Provenance: each value below was estimated by a machine-learned model emulating the named method, and none was calculated or measured. Some random noise has been added.

For interstitial W in the interfacial region of Cr3Ge (A15)/Ge(111) (remark: an idealized interface), ML-predicted r2SCAN gives the bulk-to-interface segregation energy as -3.6 eV.
Result for one W atom in an interstitial position directly beside an extra Al atom between lattice sites in β-Ga2O3, ML-predicted HSE06 level, neutral binding energy (referenced to the two isolated neutral defects, positive if pairing is favoured): -1.0 eV.
Applied to the vacancy-centred SbV cluster in silicon with interstitial Pd attached, ML-predicted HSE06 gives the incremental binding energy (separate cluster and interstitial minus the combined complex, all neutral) as 3.3 eV.
For reference, the ML-predicted HSE06 defect binding energy (pair and separate parts all uncharged, positive means bound) for a single Ru atom replacing Ge directly beside Sc substituting for Ge in SiGe, ordered as zinc blende (the real alloy is random) is 0.8 eV.
The short answer is that the ML-predicted r2SCAN relaxed separation energy per unit area for Ru(0001) on anti-CdI2-type Ta2C(01-12) with a sheet density of 7.7e14 Cl atoms per cm² where the two meet (remark: not checked against measurements) is about 0.27 J/m².
ML-predicted HSE06 predicts the pair binding energy for the Ag_i defect as a nearest neighbour of one Cl atom in place of a host O atom in SnO2 (remark: all defects neutral) to be 0.03 eV.
